# Machine-learning estimates for materials that may not exist

Calculations on migration of the Br vacancy in NiBr$_{2}$ [R$\bar{3}$m, #166] (ion charge: -1, path: the easiest) with ML-r2SCAN+U+rVV10 on a learned potential's paths yield a diffusion barrier of 1.15 eV.
Calculations on S migration by the interstitial mechanism in RbNb6S8 [P-3] (path: the easiest) with ML-r2SCAN on a learned potential's paths yield a diffusion barrier of 0.90 eV.
Calculations on migration of the Ba vacancy in Zr$_{7}$Ba$_{2}$O$_{16}$ [R$\bar{3}$, #148] (ion charge: 2, path: the easiest) with ML-HSE06 on a learned potential's paths yield a diffusion barrier of 1.23 eV.
With ML-HSE06 on a learned potential's paths, we obtain for interstitial Se diffusion in WSe$_{2}$ [R3m, #160] (path: the easiest) a diffusion barrier of 0.30 eV.
With ML-r2SCAN on a learned potential's paths, we obtain for Ba migration by the vacancy mechanism in BaTi6O11 [Cmc21] (charge: 2, path: the easiest) a diffusion barrier of 2.62 eV.
Calculations on Mn migration by the vacancy mechanism in Mn2Al2O7 [C2/m] (charge: 2, path: the easiest) with ML-HSE06 on a learned potential's paths yield a diffusion barrier of 2.10 eV.
With ML-HSE06 on a learned potential's paths, we obtain for Gd migration by the vacancy mechanism in GdAlS3 [Pnma] (charge: 3, path: the easiest) a diffusion barrier of 2.13 eV.
Calculations on migration of the O vacancy in AlY$_{3}$O$_{6}$ [Cmc2$_{1}$, #36] (ion charge: -2, path: the easiest) with ML-r2SCAN on a learned potential's paths yield a diffusion barrier of 0.78 eV.
With ML-r2SCAN on a learned potential's paths, we obtain for interstitial Pd diffusion in Pd$_{6}$Rb$_{6}$K$_{2}$SO$_{3}$ [P$\bar{6}$m2, #187] (path: the easiest) a diffusion barrier of 0.57 eV.
With ML-r2SCAN on a learned potential's paths, we obtain for Zn migration by the vacancy mechanism in Zn2CSiN4 [I-4] (charge: 2, path: the easiest) a diffusion barrier of 0.85 eV.
Calculations on interstitial Ca diffusion in VCa$_{5}$P$_{4}$ [R$\bar{3}$m, #166] (ion charge: 3, path: the easiest) with ML-HSE06 on a learned potential's paths yield a diffusion barrier of 0.64 eV.
With ML-r2SCAN on a learned potential's paths, we obtain for migration of the Ga vacancy in Ga$_{5}$Ba [P6/mmm, #191] (path: the easiest) a diffusion barrier of 0.29 eV.
Calculations on migration of the O vacancy in Sn$_{7}$Ti$_{7}$Hf$_{2}$O$_{32}$ [Immm, #71] (ion charge: -2, path: the easiest) with ML-r2SCAN on a learned potential's paths yield a diffusion barrier of 1.04 eV.
Calculations on migration of the O vacancy in Y$_{3}$CoO$_{6}$ [Ia$\bar{3}$, #206] (ion charge: -2, path: the easiest) with ML-HSE06 on a learned potential's paths yield a diffusion barrier of 0.86 eV.
With ML-r2SCAN on a learned potential's paths, we obtain for migration of the Pt vacancy in Cr$_{3}$Pt$_{20}$B$_{6}$ [Imm2, #44] (path: the easiest) a diffusion barrier of 1.33 eV.
Calculations on interstitial Ca diffusion in Ga$_{8}$CaBa$_{3}$O$_{16}$ [Pna2$_{1}$, #33] (ion charge: 2, path: the easiest) with ML-r2SCAN on a learned potential's paths yield a diffusion barrier of 0.92 eV.
Calculations on interstitial F diffusion in In$_{2}$F$_{3}$ [P$\bar{1}$, #2] (ion charge: -1, path: the easiest) with ML-r2SCAN on a learned potential's paths yield a diffusion barrier of 0.37 eV.
Calculations on interstitial Na diffusion in Cd$_{2}$BeNa$_{2}$GeS$_{6}$ [R3m, #160] (ion charge: 1, path: the easiest) with ML-r2SCAN on a learned potential's paths yield a diffusion barrier of 0.25 eV.
With ML-r2SCAN on a learned potential's paths, we obtain for migration of the S vacancy in Sc$_{3}$TeS$_{2}$ [P$\bar{3}$m1, #164] (path: the easiest) a diffusion barrier of 2.09 eV.
Calculations on interstitial Cu diffusion in Au$_{5}$Cu$_{3}$GaTi$_{6}$La$_{5}$ [Cmcm, #63] (path: the easiest) with ML-r2SCAN on a learned potential's paths yield a diffusion barrier of 0.47 eV.
Calculations on migration of the N vacancy in C$_{13}$H$_{9}$NO$_{2}$ [P2$_{1}$, #4] (ion charge: 3, path: the easiest) with ML-r2SCAN on a learned potential's paths yield a diffusion barrier of 1.25 eV.
With ML-r2SCAN on a learned potential's paths, we obtain for migration of the Ni vacancy in Bi$_{2}$Ni$_{4}$La [P4$_{2}$/mnm, #136] (path: the easiest) a diffusion barrier of 1.03 eV.
With ML-r2SCAN on a learned potential's paths, we obtain for migration of the Hf vacancy in fcc Hf (path: the easiest) a diffusion barrier of 0.70 eV.
With ML-r2SCAN on a learned potential's paths, we obtain for S migration by the interstitial mechanism in YScS3 [R3c] (path: the easiest) a diffusion barrier of 0.52 eV.